# Approximate values from a learned model for possibly hypothetical materials

* MgPd<sub>2</sub> (#156): ML-r2SCAN bare Drude plasma energy 5.08 eV
* Co<sub>2</sub>Si<sub>2</sub>Ta (#139): ML-r2SCAN bare Drude plasma energy 4.65 eV
* AgLaMn<sub>2</sub> (#63): ML-r2SCAN bare Drude plasma energy 2.28 eV
* Ba<sub>3</sub>PtZr<sub>12</sub> (#123): ML-r2SCAN bare Drude plasma energy 2.74 eV
* As<sub>2</sub>Au<sub>3</sub>Cu<sub>6</sub>Se<sub>11</sub> (#5): ML-r2SCAN bare Drude plasma energy 1.99 eV
* NbPd<sub>2</sub>V (#123): ML-r2SCAN bare Drude plasma energy 4.70 eV
* Y2PtGa6 (P-3m1): ML-r2SCAN bare Drude plasma energy 4.48 eV
* VPdIr2 (I4/mmm): ML-r2SCAN bare Drude plasma energy 5.28 eV
* PdTiZn<sub>2</sub> (#139): ML-r2SCAN bare Drude plasma energy 3.55 eV
* Ga<sub>6</sub>Lu<sub>3</sub>Mn (#62): ML-r2SCAN bare Drude plasma energy 2.35 eV
* CoSc<sub>3</sub>Ti<sub>2</sub> (#62): ML-r2SCAN bare Drude plasma energy 1.56 eV
* Al<sub>16</sub>IrNiRh<sub>4</sub> (#35): ML-r2SCAN bare Drude plasma energy 3.37 eV